Learned estimates of DFT results for known or invented materials (not simulated directly):

C$_{4}$H$_{18}$N$_{2}$O$_{9}$S$_{2}$Ni (P$\bar{1}$)
functional: ML-r²SCAN+rVV10
estimated band gap: 3.26 eV